# ML estimates (not simulated directly)

With ML-DFT-r2SCAN, we obtain for amorphous 62.4SiO$_2$-15.6Y$_2$O$_3$-22HfO$_2$ (mol%) (remark: a learned potential made the glass) a static dielectric constant of 9.6. Calculations on a neutral Ge vacancy in BaGeN2 [P63/mmc] (Ge-rich) with ML-DFT-r2SCAN yield a ΔE$_f$ of 3.38 eV. Calculations on In$_\text{Cd}$ in Ag$_2$CdSnSe$_3$Te [P2/c] with ML-DD-RSH-CAM (remark: further charges may be stable) yield a trap level E$_t$ − E$_v$ (0/+) of 0.77 eV. With ML-r2SCAN+rVV10 with HSE06 band edges, we obtain for a Li$_2$PdO$_2$(001) [Immm]/Ge(110) [Fd$\bar{3}$m] junction a VBO (Li$_2$PdO$_2$ relative to Ge) of -1.55 eV. With ML-DFT-r2SCAN, we obtain for selenospinel CuRh$_2$Se$_4$ an electron-phonon resistivity at 300 K of 201 μΩ cm. With ML-DFT-r2SCAN, we obtain for an ErPt$_2$/AlGaN$_2$(10$\bar{1}$0) Schottky junction an interface energy per unit area of 0.95 J/m^2. With ML-r2SCAN+rVV10, we obtain for C8H12FeK2N12 [R3c] an effective mass of holes of 24.6 mₑ. Calculations on zirconium tantalum nitride (Zr$_8$TaN$_9$) [I4/mmm] with ML-DFT-r2SCAN yield a K$_0$ of 275 GPa.